Predictions of a model fitted to DFT for possibly hypothetical materials (not calculations):

[ML-r2SCAN meta-GGA] CrNiRh2 in Pnma: enthalpy of formation = -0.1 eV atom⁻¹
[ML-RPBE] MnPd₆Te (manganese palladium telluride) in P4/ncc, #130, (100) surface plane: ΔE_ads(OH) at the RPBE level = 0.4 eV
[ML-r2SCAN meta-GGA] BaHfC2O7 in C2: hole effective mass mp* = 3.2 m_0
[ML-r²SCAN with HSE06's shift] Sb₁₉Te₄₀Se₄₁ glass (remark: a learned potential made the glass; this method failed a lab check): estimated Tauc gap = 0.7 eV
[ML-r2SCAN meta-GGA] LaIn4 in Imma: incompressibility = 53 GPa
[ML-r²SCAN+rVV10 with HSE06 band edges] Ti(0001) in contact with Li₂O(111) (antifluorite structure): barrier height ΦBn = 3.5 eV
[ML-r²SCAN+rVV10] (ZnO)₀.₄₅₇(In₂O₃)₀.₁₉₁(MgO)₀.₃₀₉(Ga₂O₃)₀.₀₄₃ glass (remark: a learned potential made the glass): formation energy per atom = -1.9 eV atom⁻¹
[an ML model of a dielectric-dependent hybrid + spin-orbit coupling] β-(AlₓGa₁₋ₓ)₂O₃ (x = 0.25)–β-AlInₓGa₁₋ₓO₃ (x = 0.5) heterointerface (substrate: β-Al₁.₂₅In₀.₂₅Ga₀.₅O₃(001)) (remark: this method failed a lab check): conduction band offset ΔEc (positive if lower in the first layer) = -0.3 eV
[ML-r2SCAN meta-GGA] Ca₂RuB₁₀ (calcium ruthenium boride) in Pbam, #55, (010) surface plane: vacuum work function = 4.0 eV
[ML-r²SCAN+rVV10] Dy9As5O5 in P4/n: shear modulus = 55 GPa
[ML-r²SCAN+rVV10 with HSE06 band edges] ZrH₂(112) [I4/mmm] contact on CaSe(100) [Fm3̄m] (remark: this method failed a lab check): barrier height ΦBn = 0.4 eV
[ML-r²SCAN+rVV10] B₄₆C₅₄ glass (ρ = 1.868 g/cm³) (remark: a learned potential made the glass): formation energy per atom = 0.4 eV atom⁻¹